This document contains no calculations or measurements, only machine-learned estimates of what each named method would give. Some random noise has been added.

For the complex binding energy (sum of the two neutral formation energies minus that of the neutral pair) of P occupying one C site paired with one Zr atom in an interstitial position at nearest-neighbour distance in SiC (F-43m), estimated HSE06 yields 0.4 eV.
The predicted neutral-pair binding energy (positive when the pair is more stable than its separate neutral parts) for B at a site normally held by Hf as a nearest neighbour of S at an interstitial site in monoclinic HfO2, using estimated HSE06, is 3.60 eV.
The complex binding energy (sum of the two neutral formation energies minus that of the neutral pair) for S occupying one O site next to one Ti atom in an interstitial position in TiO2 (P42/mnm), according to estimated HSE06, is 0.1 eV.
What does estimated HSE06 give for the defect-pair binding energy (all species neutral, positive for attraction) of a pair of adjacent defects in zinc-blende CdTe comprising the vanadium interstitial and a single Nb atom replacing Cd? 1.9 eV.
If you need the neutral complex binding energy for an extra Co atom between lattice sites paired with N on the O sublattice at nearest-neighbour distance in rutile GeO2, estimated HSE06 gives 3.75 eV.
Estimated HSE06 defect-defect binding energy for a defect pair in HfSiO4 with the O monovacancy next to the P-on-O substitution (remark: all defects neutral): 2.72 eV.
Checked the estimated HSE06 binding energy (separated minus paired, all defects neutral) for a pair of adjacent defects in WS2 (P63/mmc) comprising an extra Ru atom between lattice sites and the Cu-on-W substitution and got 3.29 eV.
Density functional theory with estimated HSE06 puts the neutral-pair binding energy (positive when the pair is more stable than its separate neutral parts) for a defect pair in rutile TiO2 with an interstitial Ta atom next to Ni at a site normally held by Ti at 5.30 eV.
